Estimated by a model fitted to DFT

| Compound | Space group | Case | Functional | Result |
|---|---|---|---|---|
| polar orthorhombic HfO2 | - | complex of In on the Hf site and a Co interstitial | ML-predicted HSE06 | reaction energy gain for In_Hf(0) + Co_i(+3) → In_Hf–Co_i(+3) 0.49 eV |
| h-BN | P63/mmc | N at a site normally held by B and substitutional Cl on the N site on neighbouring sites | ML-HSE06 | binding energy (positive if they attract) (between neutral defects) 4.12 eV |
| 4H-SiC | - | Be_Si-Lu_Si complex | surrogate HSE06 | reaction energy gain for Be_Si(-1) + Lu_Si(-1) → Be_Si–Lu_Si(-2) 0.39 eV |
| α-Al2O3 | - | Se_O-O_i complex | ML-predicted HSE06 | pair binding energy (Se_O(+2) + O_i(+1) → Se_O–O_i(+3)) 1.06 eV |
| wurtzite GaN | - | single O interstitial next to one Ge atom in place of a host Ga atom | surrogate HSE06 | binding energy with pair and constituents neutral 0.59 eV |
| diamond cubic Si | - | B_Si-Ga_Si complex | ML-HSE06 | pair binding energy at total charge 0 0.2 eV |
| beta-Si3N4 | - | barium at a silicon site next to carbon on the silicon site | estimated HSE06 | binding energy of the pair in charge state -1 1.94 eV |
| cubic Sc2O3 | Ia-3 | zinc atom occupying a scandium lattice site complexed with interstitial vanadium | surrogate HSE06 | binding energy (Fermi energy at the conduction band edge, > 0 is attractive) 0.79 eV |